According to ML-r2SCAN+rVV10 shifted to the HSE06 gap, BaAu2SnTeS3 (No. 1) has a static refractive index n(0) of 2.68.
According to ML-r2SCAN+rVV10 shifted to the HSE06 gap, Ge5H5F5O2Zn (No. 2) has a static refractive index n(0) of 1.81.
According to ML-r2SCAN shifted to the HSE06 gap, Li6AsS5Br (No. 1) has a static refractive index n(0) of 2.00.
According to ML-r2SCAN+rVV10 shifted to the HSE06 gap, CaRuCl6 (No. 12) has a static refractive index n(0) of 2.03.
At the ML-r2SCAN+U+rVV10 shifted to the HSE06 gap level, MgScTiCl6 (No. 9) shows a static refractive index n(0) of 1.85.
According to ML-r2SCAN+rVV10 shifted to the HSE06 gap, KLi2RhCl8 (No. 2) has a static refractive index n(0) of 2.33.
According to ML-r2SCAN+U shifted to the HSE06 gap, GaScO3 (No. 194) has a static refractive index n(0) of 1.94.
According to ML-r2SCAN+U shifted to the HSE06 gap, BaDy2NiO5 (No. 107) has a static refractive index n(0) of 2.04.
At the ML-r2SCAN+rVV10 shifted to the HSE06 gap level, Ba3Se2S (No. 71) shows a static refractive index n(0) of 2.16.
At the ML-r2SCAN+rVV10 shifted to the HSE06 gap level, Ba(H2VO2)2 (No. 68) shows a static refractive index n(0) of 2.10.
At the ML-r2SCAN+rVV10 shifted to the HSE06 gap level, C10H14Te3S2 (P21) shows a static refractive index n(0) of 2.22.
At the ML-r2SCAN shifted to the HSE06 gap level, Ca2AlTiSi2O9F (No. 2) shows a static refractive index n(0) of 1.79.
According to ML-r2SCAN+rVV10 shifted to the HSE06 gap, C12H10Cl2BrNaO5 (No. 2) has a static refractive index n(0) of 1.74.
According to ML-r2SCAN+U shifted to the HSE06 gap, Rb2NaMnF6 (No. 130) has a static refractive index n(0) of 1.467.
According to ML-r2SCAN+U shifted to the HSE06 gap, AgPdPt2O6 (No. 65) has a static refractive index n(0) of 3.05.
At the ML-r2SCAN shifted to the HSE06 gap level, Ca4As2O9 (P-3c1) shows a static refractive index n(0) of 1.81.
At the ML-r2SCAN+rVV10 shifted to the HSE06 gap level, LiTlS3 (No. 8) shows a static refractive index n(0) of 2.61.
According to ML-r2SCAN+rVV10 shifted to the HSE06 gap, PuZrBr2Cl4 (No. 1) has a static refractive index n(0) of 2.44.
According to ML-r2SCAN shifted to the HSE06 gap, Cs2RbHg2F7 (No. 139) has a static refractive index n(0) of 1.60.
According to ML-r2SCAN+rVV10 shifted to the HSE06 gap, Si2Ge4Bi3Se6S12 (P21/c) has a static refractive index n(0) of 2.73.
At the ML-r2SCAN shifted to the HSE06 gap level, sodium fluoroborate (No. 63) shows a static refractive index n(0) of 1.370.
According to ML-r2SCAN+rVV10 shifted to the HSE06 gap, O7H4BrP (No. 14) has a static refractive index n(0) of 1.67.
According to ML-r2SCAN shifted to the HSE06 gap, Ra3Ta2CN2O6 (Ama2) has a static refractive index n(0) of 2.09.
At the ML-r2SCAN shifted to the HSE06 gap level, Cs2FrGa3F12 (No. 166) shows a static refractive index n(0) of 1.472.